Surrogate-model predictions

Within ML-estimated r²SCAN+rVV10, a cubic YMg(100)/tetragonal BaTiO<sub>3</sub>(110) stack (remark: this method failed a lab check: work of separation) is found to have a work of interfacial separation of 2.28 J m⁻². I4/mcm Ta2Ni(110) on Pm-3m FeNi3(111) was studied in ML-estimated r²SCAN+rVV10, where its work of interfacial separation equals 5.3 J m⁻². Within ML-estimated r²SCAN+rVV10, a 413 MAX phase AlTi<sub>4</sub>N<sub>3</sub>(0001)/fcc Pb(100) stack is found to have a work of interfacial separation of 2.54 J m⁻². a tetragonal TaMoN(001)/tetragonal CdZnTe<sub>2</sub>(100) [zincblende (110)] stack was studied in ML-estimated r²SCAN+rVV10 (remark: this method failed a lab check: work of separation), where its work of interfacial separation equals 0.69 J m⁻².